Estimates for ideal, clean interfaces

## Pt3Si(110) on top of Zr(0001)
estimated r2SCAN+rVV10 results
work of separation: 5.15 J/m²

## P-3m1 PtSe2(0001) on Fdd2 PtF4(110)
estimated r2SCAN+rVV10 results
remark: this method failed a lab check: work of separation
work of separation: 0.47 J/m²

## paratellurite-type TeO2(101) covered by Pd(001)
estimated r2SCAN+rVV10 results
remark: this method failed a lab check: a work of adhesion's change between two substrates
work of separation: 1.11 J/m²

## orthorhombic perovskite-type SrSnO3(001) covered by Ca(111)
estimated r2SCAN+rVV10 results
remark: this method failed a lab check: a work of adhesion's change between two substrates
work of separation: 3.34 J/m²

## HgIn(10-14) on top of Fe3Al(100)
estimated r2SCAN+rVV10 results
work of separation: 2.24 J/m²

## Fm-3m Pt(111) on I-42d AgGaSe2(110)
estimated r2SCAN+rVV10 results
remark: this method failed a lab check: work of separation
work of separation: 1.72 J/m²

## CaO(100) on top of RbI(100)
estimated r2SCAN+rVV10 results
work of separation: 0.28 J/m²

## Cmcm YSi(001) on F-43m BAs(110)
estimated r2SCAN+rVV10 results
remark: this method failed a lab check: work of separation
work of separation: 1.4 J/m²

## hexagonal Co(10-10) on top of VB2(10-11)
estimated r2SCAN+rVV10 results
work of separation: 4.34 J/m²

## FeAl6(001) on top of Nb3S4(10-10)
estimated r2SCAN+rVV10 results
work of separation: 1.9 J/m²

## WN(10-10) on top of V3Sb(111)
estimated r2SCAN+rVV10 results
work of separation: 3.27 J/m²

## P-6m2 WC(10-10) on Imma NiFe2O4(100) [spinel (110)]
estimated r2SCAN+rVV10 results
remark: this method failed a lab check: work of separation
work of separation: 1.55 J/m²

## Pt2Ge(10-11) on top of Cu3Sn(100)
estimated r2SCAN+rVV10 results
work of separation: 2.51 J/m²

## RuB2(100) on top of Mg3Sb2(0001)
estimated r2SCAN+rVV10 results
remark: this method failed a lab check: work of separation
work of separation: 1.93 J/m²

## BaO-terminated cubic perovskite-type BaTiO3(001) covered by CuAu(101)
estimated r2SCAN+rVV10 results
remark: this method failed a lab check: a work of adhesion's change between two substrates
work of separation: 0.74 J/m²

## Pbcn Rh2S3(001) on Cmcm Sr3Sn2O7(100)
estimated r2SCAN+rVV10 results
work of separation: 0.8 J/m²

## P6/mmm YCu5(11-21) on P4/mmm FeNi(100)
estimated r2SCAN+rVV10 results
work of separation: 3.67 J/m²

## Mo2N(101) on top of SiC(100) [F-43m]
estimated r2SCAN+rVV10 results
remark: this method failed a lab check: work of separation
work of separation: 6.05 J/m²

## Pmmn Cu3Sn(100) on F-43m ZnS(110)
estimated r2SCAN+rVV10 results
remark: this method failed a lab check: work of separation
work of separation: 0.79 J/m²

## W2C(101) on top of MgI2(0001)
estimated r2SCAN+rVV10 results
remark: this method failed a lab check: work of separation
work of separation: 0.56 J/m²

## P-3m1 Ba5Ta4O15(0001) on P-3m1 SrMg2As2(0001)
estimated r2SCAN+rVV10 results
work of separation: 0.73 J/m²

## Fm-3m NbC(100) on P63/mmc Zr(0001)
estimated r2SCAN+rVV10 results
work of separation: 3.57 J/m²

## TiAl-terminated antiperovskite-type Ti3AlC(111) covered by Pt(111)
estimated r2SCAN+rVV10 results
remark: this method has passed no lab check, and failed one on pairs that react
work of separation: 5.94 J/m²

## rock salt-type NbC(110) covered by Pt(111)
estimated r2SCAN+rVV10 results
remark: this method has passed no lab check, and failed one on pairs that react
work of separation: 4.43 J/m²

## RuAl(110) on top of cubic La2O3(110)
estimated r2SCAN+rVV10 results
remark: this method failed a lab check: work of separation
work of separation: 1.33 J/m²

## NiSi2(111) on top of Nb2Se3(10-1)
estimated r2SCAN+rVV10 results
work of separation: 0.72 J/m²

## CoAl(100) on top of CoGe(001)
estimated r2SCAN+rVV10 results
work of separation: 5.09 J/m²

## P6/mmm YB2(10-11) on P-3m1 Sc2C(10-10)
estimated r2SCAN+rVV10 results
work of separation: 1.81 J/m²

## P4/mmm MnIr(112) on Im-3m K(110)
estimated r2SCAN+rVV10 results
work of separation: 1.41 J/m²

## C2/m TaSb2(10-1) on Fm-3m LaN(100)
estimated r2SCAN+rVV10 results
remark: this method failed a lab check: work of separation
work of separation: 0.99 J/m²

## TaB(010) on top of Cu(111)
estimated r2SCAN+rVV10 results
work of separation: 4.17 J/m²

## Al(111) on top of hexagonal Si3N4(10-10)
estimated r2SCAN+rVV10 results
remark: this method failed a lab check: work of separation
work of separation: 2.25 J/m²